{"formula": "Sn3TiO8", "sg": "P-62m, hexagonal", "case": "at 300 K", "xc": "ML-r2SCAN meta-GGA", "phonon thermal conductivity of the isotopically pure crystal [W/m-K]": 20.2}